tetragonal GaNi2Ti2Sb (space group I-42d) was studied in ML-r²SCAN+rVV10, where its shear modulus equals 85 GPa.
orthorhombic CdPrCsS3 (space group Cmcm) was studied in ML-DFT (r2SCAN), where its shear modulus equals 14.6 GPa.
Within ML-DFT (r2SCAN), tetragonal BiSnRb (space group I-42d) is found to have a shear modulus of 7.0 GPa.
tetragonal C2TaRu5Si2 (space group P4/mbm) was studied in ML-DFT (r2SCAN), where its shear modulus equals 136 GPa.